Estimates, from a fitted model

The ML-estimated lattice thermal conductivity of Na₀.₈Ru₀.₈Al₀.₂As is 5.6 W/mK.